{"compound": "CsK2Tb(PO4)2", "space_group": "P-3m1", "method": "ML-r²SCAN", "remark": "4f levels left out", "estimated gap slope with log volume [eV]": -4.59}
{"compound": "Y2SnSe4", "space_group": "Fd-3m", "method": "ML-r2SCAN+rVV10", "estimated gap slope with log volume [eV]": 4.20}
{"compound": "NiSnF6", "space_group": "R-3", "method": "ML-r2SCAN+U", "estimated gap slope with log volume [eV]": -0.23}
{"compound": "GeS (germanium monosulfide)", "space_group": "Imm2", "method": "ML-r2SCAN+rVV10", "estimated gap slope with log volume [eV]": 3.76}
{"compound": "TiMnRhSi", "space_group": "F-43m", "method": "ML-r²SCAN", "estimated gap slope with log volume [eV]": 0.07}
{"compound": "KLiZnSe2", "space_group": "I-4m2", "method": "ML-r²SCAN", "estimated gap slope with log volume [eV]": -3.07}
{"compound": "MgHgGe2As4", "space_group": "I-4", "method": "ML-r2SCAN+rVV10", "estimated gap slope with log volume [eV]": -5.83}
{"compound": "ZnInAlTe3S", "space_group": "P1", "method": "ML-r2SCAN+rVV10", "estimated gap slope with log volume [eV]": -0.05}
{"compound": "PtSnS3", "space_group": "C2/m", "method": "ML-r2SCAN+rVV10", "estimated gap slope with log volume [eV]": 2.51}
{"compound": "Ni2Ga2O5", "space_group": "P21/m", "method": "ML-r²SCAN", "estimated gap slope with log volume [eV]": -3.67}
{"compound": "GdAu2(SO4)4", "space_group": "C2/m", "method": "ML-r²SCAN", "estimated gap slope with log volume [eV]": -0.45}
{"compound": "Bi2Sn2Te5", "space_group": "P-3m1", "method": "ML-r²SCAN", "estimated gap slope with log volume [eV]": 3.56}
{"compound": "Zr2FePdBi2", "space_group": "I-42d", "method": "ML-r²SCAN", "estimated gap slope with log volume [eV]": -1.38}
{"compound": "Rb2Ag2SnSe4", "space_group": "Pmn2_1", "method": "ML-r2SCAN+rVV10", "estimated gap slope with log volume [eV]": -0.39}
{"compound": "C4H4BrN2NaO3", "space_group": "C2/c", "method": "ML-r2SCAN+rVV10", "estimated gap slope with log volume [eV]": 0.07}
{"compound": "Mg2VBiRu2O10", "space_group": "R3", "method": "ML-r2SCAN+U", "estimated gap slope with log volume [eV]": 0.88}